| formula | space group | method | remark | predicted direct band gap [eV] |
|---|---|---|---|---|
| Cd2Sb2O4ICl | Pm | ML-r²SCAN+rVV10 | - | 2.29 |
| BeCd₂Te₂Br₂ | C2 | ML-DFT-HSE06 | - | 2.64 |
| DyO₂H₂Cl | P2₁/m | ML-r²SCAN+rVV10 | 4f levels left out | 5.32 |
| CeNa₂Br₄F₂ | C2/m | ML-r²SCAN+rVV10 | - | 1.34 |
| Nb₂CaCl₁₂ | C2 | ML-DFT-HSE06 | - | 3.46 |
| Rb16Zn16Te3S21 | P-1 | ML-DFT-r2SCAN | - | 2.39 |
| Ba2YAg5Se6 | C2/m | ML-r²SCAN+rVV10 | - | 1.51 |
| Ca₇O₆Te | R-3 | ML-DFT-r2SCAN | - | 2.55 |